Surrogate-model predictions for real and hypothetical materials.

ZrRuSi₂ in P2₁/m / ML-DFT (r2SCAN) (remark: without LO-TO splitting) / highest phonon wavenumber at q = 0 (without LO–TO splitting) 452 cm^-1
CsTeAsSe₄ in Pbca / ML-r2SCAN+rVV10 and PBEsol+U / clamped-ion dielectric permittivity ε(∞) 8.4
RaIrGa₄ in Pmma / ML-DFT (r2SCAN) / formation energy per atom -0.49 eV per atom
AgInSn₂Te₄ in Fmm2 / ML-r2SCAN+rVV10 / predicted band-gap energy 0.00 eV
Pt₂CdSb (120) in Pbcm / ML-r2SCAN+rVV10 / γ_surf 1.14 J/m²
amorphous Ti50Al37As13 oxide / ML-r2SCAN+rVV10 (remark: a learned potential made the glass) / volumetric mass density 3.74 g cm⁻³
PmSm₃Fe₄O₁₂ in Pm3̄m / ML-r2SCAN+U / modulus of rigidity 93 GPa
Ag4BiMoRh in P4mm / ML-DFT (r2SCAN) / plasma frequency 4.54 eV
amorphous (SrO)₀.₅₃₃(Al₂O₃)₀.₁₈₃(MgO)₀.₁₅₄(SiO₂)₀.₁₃ / an ML model of a learned potential / volumetric mass density 3.65 g cm⁻³
a-Ge₀.₉Al₀.₁O₁.₉₅ on an InGaAs₂ substrate / ML-r2SCAN with hybrid band edges (remark: a learned potential made the glass; this method failed a lab check) / conduction band offset of the insulator with respect to the semiconductor 1.82 eV
amorphous (SiO₂)₀.₆₄(ZrO₂)₀.₂(ZnO)₀.₁₆ / ML-DFT (r2SCAN) (remark: a learned potential made the glass) / εs 7.08
La₄Ir₂Sn in Cmcm / ML-DFT (r2SCAN) / formation energy per atom -0.79 eV per atom